compound & space group & functional & magnetization M [μ_B/atom] \\
\hline
ZnBi$_{4}$(PO$_{4}$)$_{6}$ & P$\bar{1}$ & ML-r2SCAN+U & 0.00 \\